Within ML-DFT (r2SCAN), the interface between crystalline Ti3TaC4 and amorphous hafnium oxide, with 2 O/nm² at the interface (remark: a learned potential made the glass) is found to have a rigid work of separation of 3.18 J/m^2.

Within ML-DFT (r2SCAN), OsCd on amorphous Al2O3 (remark: a learned potential made the glass) is found to have a rigid work of separation of 0.64 J/m^2.

Sr3Ba on amorphous SiO2 was studied in ML-DFT (r2SCAN) (remark: a learned potential made the glass), where its rigid work of separation equals 3.17 J/m^2.

PbSn on amorphous ZrO2 was studied in ML-DFT (r2SCAN) (remark: a learned potential made the glass), where its rigid work of separation equals 0.32 J/m^2.

Within ML-DFT (r2SCAN), the interface between NiRu and amorphous zirconia, with 4.5 O/nm² at the interface (remark: a learned potential made the glass) is found to have a rigid work of separation of 2.50 J/m^2.

Within ML-DFT (r2SCAN), Pt3Bi on amorphous SiO2 (remark: a learned potential made the glass) is found to have a rigid work of separation of 0.10 J/m^2.

Within ML-DFT (r2SCAN), the interface between TiSi3 and amorphous hafnium oxide (remark: a learned potential made the glass) is found to have a rigid work of separation of 1.84 J/m^2.

the interface between Os3Ti and amorphous zirconia was studied in ML-DFT (r2SCAN) (remark: a learned potential made the glass), where its rigid work of separation equals 3.22 J/m^2.